Neural-network predictions for known or invented materials (not calculations).

compound & symmetry & theory & predicted band-gap energy [eV] \\
\hline
Ba$_{3}$ZrO$_{5}$ & P4/ncc & ML-r²SCAN0 & 5.6 \\